Estimates, from a fitted model

The ML-estimated high-frequency dielectric constant characteristic of EuGeTaO<sub>6</sub> is 4.1.
The ML-estimated high-frequency dielectric constant characteristic of NaGaS<sub>2</sub> is 4.2.
The ML-estimated high-frequency dielectric constant characteristic of Si<sub>0.95</sub>Cr<sub>0.05</sub>O is 4.7.
The ML-estimated high-frequency dielectric constant characteristic of Sc4NiHg2Se8S is 11.